These calculated values have been blurred a little, so none is exact

According to approximate HSE06, the cadmium–vacancy complex (Cd_Ga–V_Ga) in gallium phosphide (remark: Cd_Ga–v_Ga(0) can rearrange into a lower defect; the host may rearrange around Cd_Ga–v_Ga(0); Cd_Ga–v_Ga can rearrange into a lower defect) has a (0/2-) charge transition level above the VBM of 1.1 eV.

At the approximate HSE06 level, the lanthanum–tungsten complex (La_Zr–W_Hf) in HZO (Pc, No. 7) (an ordered alloy) shows a (2+/+) charge transition level below the CBM of 5.31 eV.

At the approximate HSE06 level, the carbon–niobium complex (C_O–Nb_Hf) in m-hafnium oxide shows a (-/2-) charge transition level above the VBM of 4.73 eV.

At the approximate HSE06 level, the phosphorus–phosphorus complex (P_In–P_In) in indium phosphide shows a (0/2-) charge transition level above the VBM of 1.09 eV.

According to approximate HSE06, vacancy-assisted diffusion of substitutional yttrium on aluminum sites in θ-alumina (3- charge state) has a migration energy barrier along the [0 1 0] direction of 3.52 eV.

According to approximate HSE06, the hafnium–fluorine complex (Hf_Zr–F_i) in monoclinic zirconia (P21/c, No. 14) (remark: Hf_Zr–F_i can rearrange into a lower defect; F_i can rearrange into a lower defect) has a complex binding energy (positive = bound) for (Hf_Zr–F_i)′ formed from Hf_Zr× + F_i′ of -0.23 eV.

According to approximate r²SCAN, C migration by the interstitial mechanism in InGaAs2 (P-4m2) (ordered zinc-blende, charge 0, unpaired electrons: 2) (remark: The search reached its limit of time before it had tried every likely hop, so a lower path is likelier than usual; In r2SCAN, with 0 unpaired electrons, a form that isn't compact lies up to 0.2 eV below the one that the barrier counts from; In r2SCAN, at the highest saddle, a mostly filled level lies 0.22 eV above the host's conduction edge, so with that method's gap the defect may not hold this charge there; In HSE06 the form with 0 unpaired electrons is 0.08 eV lower, and its own barrier is 0.68 eV) has a migration barrier in the (0 0 1) plane of 0.99 eV.

According to approximate HSE06, the nitrogen–zirconium complex (N_O–Zr_Si) in low quartz (silica) has a complex binding energy (positive = bound) for (N_O–Zr_Si)′ formed from N_O′ + Zr_Si× of -0.42 eV.

According to approximate HSE06, Ti on Mg's site next to interstitial H in MgO (Fm-3m) has a complex binding energy (positive = bound) for p-type limit, E_F = E_v of -0.87 eV.

According to approximate HSE06, the indium–vacancy complex (In_Ga–V_Ga) in beta-gallium oxide (C2/m, No. 12) (remark: In_Ga–v_Ga can rearrange into a lower defect) has a (-/2-) charge transition level above the VBM of 2.14 eV.

At the approximate HSE06 level, the aluminum–indium complex (Al_Sn–In_Sn) in rutile tin dioxide (remark: Al_Sn–In_Sn(+2) can rearrange into a lower defect; the host may rearrange around Al_Sn–In_Sn(+2); the host may rearrange around Al_Sn–In_Sn(+1)) shows a (2+/+) charge transition level above the VBM of 0.2 eV.

At the approximate HSE06 level, the boron–fluorine complex (B_Si–F_i) in 4H-silicon carbide (remark: B_Si–F_i can rearrange into a lower defect) shows a complex binding energy (positive = bound) for p-type limit, E_F = E_v of 1.49 eV.

According to approximate HSE06, the gold–hydrogen complex (Au_Si–H_i) in silicon has a (0/-) charge transition level above the VBM of 0.62 eV.

According to approximate HSE06, F on O's site next to Y on Ge's site in alpha-quartz GeO2 (P3121) (remark: the host may rearrange around F_O–Y_Ge(+2); Y_Ge can rearrange into a lower defect; the host may rearrange around Y_Ge(+1)) has a complex binding energy (positive = bound) for (F_O–Y_Ge)•• formed from F_O• + Y_Ge• of 0.67 eV.

According to approximate HSE06, the sulfur–vacancy complex (S_N–V_Al) in aluminum nitride (remark: S_N–v_Al can rearrange into a lower defect; v_Al can rearrange into a lower defect) has a complex binding energy (positive = bound) for neutral pair from neutral constituents of 5.55 eV.

According to approximate HSE06, the magnesium–oxygen complex (Mg_C–O_C) in cubic diamond (carbon) has a (2+/+) charge transition level above the VBM of 0.8 eV.